Surrogate-model predictions

{"compound": "cubic Y2O3", "system": "As occupying one O site and the Ca-on-Y substitution side by side", "method": "estimated HSE06", "remark": "shallow levels aren't counted", "energy of the +4/+2 transition above the valence band top [eV]": 1.4}
{"compound": "4H-SiC", "space_group": "P63mc", "system": "Al on C's site next to interstitial Ni", "method": "ML-predicted HSE06", "binding energy (positive if they attract) (Al_C(+1) + Ni_i(+1) → Al_C–Ni_i(+2)) [eV]": 0.94}
{"compound": "ceria (CeO2)", "space_group": "Fm-3m", "system": "titanium on the cerium site beside carbon substituting for cerium", "method": "estimated HSE06", "energy released by the reaction C_Ce(+2) + Ti_Ce(+1) → C_Ce–Ti_Ce(+3) [eV]": 0.91}
{"compound": "rock-salt MgO", "system": "Cu on the Mg sublattice adjacent to Te at a site normally held by O", "method": "surrogate HSE06", "binding energy (Fermi level at the conduction band's bottom) [eV]": 1.04}